Predictions of a model fitted to DFT for possibly hypothetical materials (not simulated directly)

BaCdMnTe3 (space group Cmcm, no. 63) was studied in ML-r²SCAN+rVV10 and PBEsol+U, where its below-gap reflectance equals 0.235. Within ML-DFT-HSE06, AgGaO2 (space group R-3m, no. 166) is found to have a below-gap reflectance of 0.145. Na2SrTl2Cl8 (space group I41/a) was studied in ML-r²SCAN and r²SCAN+rVV10, where its below-gap reflectance equals 0.083. Within ML-DFT-HSE06, VCa2O7 (space group C2/c) is found to have a below-gap reflectance of 0.072. AlVO3 (space group P21/m) was studied in ML-DFT-HSE06, where its below-gap reflectance equals 0.094. YScZrO5 (space group P-1) was studied in ML-DFT-r2SCAN, where its below-gap reflectance equals 0.119. Within ML-DFT-HSE06, GaAl3N4 (space group Cm, no. 8) is found to have a below-gap reflectance of 0.124. Within ML-DFT-HSE06, ScInB2O6 (space group P312) is found to have a below-gap reflectance of 0.088. Within ML-r²SCAN and r²SCAN+rVV10, K4BaAl2B2S9 (space group P-1, no. 2) is found to have a below-gap reflectance of 0.099. Within ML-DFT-HSE06, Sr3Fe4TeO12 (space group Pc, no. 7) is found to have a below-gap reflectance of 0.137. CoTh2O2(PO4)2 (space group P21/c) was studied in ML-r²SCAN+U and HSE06, where its below-gap reflectance equals 0.086. BaTcO3 (space group Pnma, no. 62) was studied in ML-r²SCAN and HSE06, where its below-gap reflectance equals 0.170. Hf2Ti3FeSn2O14 (space group R3m) was studied in ML-DFT-HSE06, where its below-gap reflectance equals 0.141. Within ML-DFT-HSE06, C4H4O4Pb (space group P21/c) is found to have a below-gap reflectance of 0.078. Sb2S5 (space group C2/c, no. 15) was studied in ML-DFT-HSE06, where its below-gap reflectance equals 0.231. SrNiMo2F13 (space group P1, no. 1) was studied in ML-DFT-HSE06, where its below-gap reflectance equals 0.0452. Mg2V4O9 (space group C2/c, no. 15) was studied in ML-r²SCAN+U and HSE06, where its below-gap reflectance equals 0.161. K3AsO3 (space group I-43m) was studied in ML-DFT-r2SCAN, where its below-gap reflectance equals 0.0587. Within ML-r²SCAN and r²SCAN+rVV10, InLa2Se4 (space group I-42d, no. 122) is found to have a below-gap reflectance of 0.279. MnInAlS4 (space group I-4, no. 82) was studied in ML-r²SCAN+rVV10 and PBEsol+U, where its below-gap reflectance equals 0.162. Pb(AsF6)F (space group P-1) was studied in ML-DFT-HSE06, where its below-gap reflectance equals 0.0523. Rb2Al2Cr6S3O10 (space group C2/m, no. 12) was studied in ML-DFT-HSE06, where its below-gap reflectance equals 0.123. Within ML-DFT-HSE06, Ba3ErRhO6 (space group R-3c, no. 167) is found to have a below-gap reflectance of 0.123. Within ML-DFT-r2SCAN, Mg3Ti2O7 (space group Cmc21, no. 36) is found to have a below-gap reflectance of 0.136.